ML estimates (not first-principles results)

MnNb7VFe3O27 in No. 4 | ML-HSE06, on the structure from r2SCAN+U | electronic permittivity 5.20
BaMgMnF7 in No. 14 | ML-r2SCAN+U and HSE06 | electronic permittivity 2.32
CoAl2SeS3 in No. 1 | ML-HSE | electronic permittivity 5.12
lanthanum tetraphosphate in No. 164 | ML-r²SCAN | electronic permittivity 2.65
Rb2NaLiMn2O4 in No. 164 | ML-r2SCAN+U and HSE06 | electronic permittivity 3.14
Ca2Ge2O5(OH)2·H2O in Fdd2 | ML-r²SCAN | electronic permittivity 2.88
CsPr2NbO6 in No. 12 | ML-r²SCAN | electronic permittivity 3.80
BaCd4Se2S3 in P-4m2 | ML-r²SCAN | electronic permittivity by r2SCAN 5.84
Ti3SiO6 in No. 57 | ML-PBEsol+U | electronic permittivity 6.80
C4N4Te in No. 19 | ML-r²SCAN | electronic permittivity by r2SCAN 3.90
Tb3TcS7 in Amm2 | ML-HSE | electronic permittivity 8.7
ZnTiSb2O6 in No. 1 | ML-r²SCAN | electronic permittivity 5.10
Na2Ni2Ge4O11 in No. 2 | ML-r2SCAN and HSE06 | electronic permittivity 3.07
barium hexafluorotitanate in No. 166 | ML-r²SCAN | electronic permittivity by r2SCAN 2.56
Hg3BeS4 in No. 8 | ML-HSE | electronic permittivity 7.00
Mg15ZnS16 in No. 35 | ML-HSE | electronic permittivity 3.85
Ag3ScF6 in No. 12 | ML-r²SCAN | electronic permittivity 2.92
LuAu3O6 in P-3m1 | ML-HSE | electronic permittivity 5.13
olivine-type NaGdGeO4 | ML-r2SCAN and HSE06 | electronic permittivity 3.01
LiZnPO4 in R3 | ML-HSE | electronic permittivity 2.48
Sr3Ca2Ta4O15 in No. 4 | ML-HSEsol | electronic permittivity 3.91
SrSc4Si5O17 in No. 11 | ML-r2SCAN0 | electronic permittivity 2.94
Na3UGe2Se6 in No. 12 | ML-r²SCAN | electronic permittivity by r2SCAN 8.9
BaLa2MgS5 in Immm | ML-r²SCAN | electronic permittivity by r2SCAN 5.81